{"compound": "Ga(N₃)₃(001) surface", "space_group": "P1̄", "method": "ML-DFT (r2SCAN)", "ionisation energy [eV]": 7.10}
{"compound": "CuHgInTe₃", "space_group": "C222₁", "method": "ML-hybrid DFT (HSE06)", "enthalpy of formation [eV atom⁻¹]": -0.36}
{"compound": "tetragonal Li₂CN₂ (100) on top of trigonal Pd₃P₂S₈ (0001)", "method": "ML-r2SCAN+rVV10 with HSE06 band edges", "band offset VBM(Li₂CN₂) − VBM(Pd₃P₂S₈) [eV]": 1.41}
{"compound": "β-Al₀.₇₅Ga₁.₂₅O₃/β-Al₁.₂₅In₀.₂₅Ga₀.₅O₃ heterojunction (substrate: β-Al₁.₅In₀.₅O₃(001))", "method": "an ML model of a dielectric-dependent hybrid + SOC", "remark": "this method failed a lab check", "band offset VBM(β-Al₀.₇₅Ga₁.₂₅O₃) − VBM(β-Al₁.₂₅In₀.₂₅Ga₀.₅O₃) [eV]": 0.18}
{"compound": "K₃HoTeW₂O₁₂", "space_group": "C2/c", "method": "ML-hybrid DFT (HSE06)", "ε_inf": 3.36}
{"compound": "Ca2ZnGa6", "space_group": "C2/m", "system": "(001) surface", "method": "ML-DFT (r2SCAN)", "surface energy per unit area [J m⁻²]": 0.78}
{"compound": "InP/Ge heterojunction (substrate: InP(001))", "method": "ML-HSE06 + SOC", "remark": "this method failed a lab check", "band offset VBM(InP) − VBM(Ge) [eV]": -1.03}
{"compound": "a-HfO₂ with a crystalline W₃Sc metal gate, interfacial oxygen 2 nm⁻²", "method": "ML-DFT (r2SCAN)", "remark": "a learned potential made the glass; this method failed a lab check", "effective work function [eV]": 3.80}
{"compound": "BaHgBiAs(101) surface", "space_group": "I4/mmm", "method": "ML-r2SCAN+rVV10", "surface energy per unit area [J m⁻²]": 0.56}
{"compound": "Fe₃Sr", "space_group": "Pm3̄m", "method": "ML-DFT (PBEsol)", "intrinsic resistivity at 300 K [μΩ·cm]": 31.2}
{"compound": "MnCr2", "space_group": "I4/mmm", "system": "(103) surface", "method": "ML-DFT (r2SCAN)", "work function [eV]": 4.58}
{"compound": "GaN/In₀.₂₅Al₀.₁₈₇₅Ga₀.₅₆₂₅N heterojunction (substrate: Al₀.₇₅Ga₀.₂₅N(0001))", "method": "ML-HSE06 + SOC", "remark": "this method failed a lab check", "band offset CBM(In₀.₂₅Al₀.₁₈₇₅Ga₀.₅₆₂₅N) − CBM(GaN) [eV]": -0.51}
{"compound": "a-SiO₂/(W,Ta)Ox/a-HfO₂ (W:Ta = 75:25 in the interlayer)", "method": "ML-DFT (r2SCAN)", "remark": "a learned potential made the glass; this method failed a lab check; the HfO2 is largely crystalline", "ΔVT [V]": -0.216}
{"compound": "KNiVO₄·H₂O(110) surface", "space_group": "Pmn2₁", "system": "from the bulk band edges", "method": "ML-hybrid DFT (HSE06)", "ionisation energy [eV]": 6.33}
{"compound": "Cu3CaGeTc3O12", "space_group": "P-1", "method": "ML-r2SCAN+U", "bulk modulus B [GPa]": 215}
{"compound": "In₀.₆₈₇₅Al₀.₃₁₂₅As₀.₈₇₅Sb₀.₁₂₅/In₀.₁₂₅Ga₀.₈₇₅As₀.₃₁₂₅Sb₀.₆₈₇₅ heterojunction (substrate: In₀.₆₂₅Al₀.₃₇₅As(001))", "method": "ML-HSE06 + SOC", "remark": "this method failed a lab check", "band offset VBM(In₀.₆₈₇₅Al₀.₃₁₂₅As₀.₈₇₅Sb₀.₁₂₅) − VBM(In₀.₁₂₅Ga₀.₈₇₅As₀.₃₁₂₅Sb₀.₆₈₇₅) [eV]": -0.52}
{"compound": "Sr₂AuIn₅", "space_group": "Cmcm", "method": "ML-DFT (r2SCAN)", "enthalpy of formation [eV atom⁻¹]": -0.53}
{"compound": "Hf₆Ru₃Cl₂O₅(302̄) surface", "space_group": "C2", "method": "ML-DFT (r2SCAN)", "work function [eV]": 3.80}
{"compound": "CaY₂In₄Ag₄", "space_group": "I4mm", "method": "ML-DFT (r2SCAN)", "predicted VBM–CBM gap [eV]": 0.00}
{"compound": "Y₂Mg₃NiRu₄", "space_group": "P4/mmm", "method": "ML-DFT (r2SCAN)", "predicted VBM–CBM gap [eV]": 0.00}
{"compound": "Gd₈BiSc₇O₂₄(101̄) surface", "space_group": "P1̄", "method": "ML-DFT (r2SCAN)", "surface energy per unit area [J m⁻²]": 1.20}
{"compound": "β-In₀.₂₅Ga₁.₇₅O₃/β-Al₁.₅In₀.₅O₃ heterojunction (substrate: β-Lu₂O₃(010))", "method": "an ML model of a dielectric-dependent hybrid + SOC", "remark": "this method failed a lab check", "band offset CBM(β-Al₁.₅In₀.₅O₃) − CBM(β-In₀.₂₅Ga₁.₇₅O₃) [eV]": 1.07}
{"compound": "SiS₂", "space_group": "P2₁/c", "system": "S vacancy", "method": "ML-hybrid DFT (HSE06)", "remark": "further charges may be stable", "(−/0) CTL above the VBM [eV]": 3.60}
{"compound": "TiGe₄O₁₀", "space_group": "P1̄", "method": "ML-DFT (r2SCAN)", "predicted VBM–CBM gap [eV]": 2.53}